Calculated results with some random noise added

baddeleyite-type hafnium oxide, sulfur-silicon pair (S_O–Si_Hf) / approximate HSE06 (remark: some electrons of S_O–Si_Hf(-2) may be the host's own; a level of S_O–Si_Hf may be missing) / transition level above valence band (0/-2): 5.88 eV
α-Al2O3 (space group R-3c), Zn on Al's site next to Zr on Al's site / approximate HSE06 / binding energy (positive if they attract) (Zn_Al(-1) + Zr_Al(0) → Zn_Al–Zr_Al(-1)): -0.02 eV
Si (silicon), vacancy-oxygen pair (V_Si–O_i) / approximate HSE06 / binding energy (positive if they attract) (Fermi level at the valence band's top): 2.27 eV
hexagonal germanium dioxide, aluminum-nitrogen pair (Al_Ge–N_O) / approximate HSE06 / binding energy (positive if they attract) (Al_Ge(0) + N_O(+1) → Al_Ge–N_O(+1)): 1.85 eV
Ge (germanium), phosphorus-antimony pair (P_Ge–Sb_Ge) / approximate HSE06 / binding energy (positive if they attract) (P_Ge(+1) + Sb_Ge(+1) + 2 e⁻ → P_Ge–Sb_Ge(0)): 0.16 eV
4H-silicon carbide, silicon-oxygen pair (Si_C–O_i) / approximate HSE06 / binding energy (positive if they attract) (between neutral defects): 0.44 eV
ordered Hf0.5Zr0.5O2 (space group Pc, monoclinic), oxygen-oxygen pair (O_i–O_i), ordered alloy / approximate HSE06 (remark: O_i–O_i(-4) may not be converged) / transition level above valence band (0/-4): 2.04 eV
cubic Y2O3 (space group Ia-3), N on O's site next to interstitial H / approximate HSE06 / binding energy (positive if they attract) (N_O(+3) + H_i(+1) → N_O–H_i(+4)): -0.62 eV
β-gallium oxide (space group C2/m, monoclinic), aluminum-lithium pair (Al_Ga–Li_Ga) / approximate HSE06 / binding energy (positive if they attract) (Al_Ga(0) + Li_Ga(-2) → Al_Ga–Li_Ga(-2)): 0.28 eV
wurtzite GaN (space group P63mc), O on N's site next to a vacancy of N / approximate HSE06 / binding energy (positive if they attract) (Fermi level at mid-gap): -0.43 eV
α-quartz silica (space group P3221, trigonal), carbon-zirconium pair (C_Si–Zr_Si) / approximate HSE06 / binding energy (positive if they attract) (C_Si(0) + Zr_Si(0) → C_Si–Zr_Si(0)): 0.24 eV
zinc-blende GaAs (space group F-43m), interstitial H next to interstitial H / approximate HSE06 / binding energy (positive if they attract) (H_i(-1) + H_i(+1) → H_i–H_i(0)): 2.05 eV
AlN (aluminum nitride), beryllium-carbon pair (Be_Al–C_N) / approximate HSE06 / binding energy (positive if they attract) (Fermi level at mid-gap): -1.26 eV
monoclinic zirconia (space group P21/c, monoclinic), chlorine-niobium pair (Cl_O–Nb_Zr) / approximate HSE06 / binding energy (positive if they attract) (Cl_O(+1) + Nb_Zr(0) → Cl_O–Nb_Zr(+1)): 0.17 eV
2H-MoS2 (space group P63/mmc), F on S's site next to W on Mo's site / approximate HSE06 / binding energy (positive if they attract) (F_S(0) + W_Mo(0) → F_S–W_Mo(0)): -0.11 eV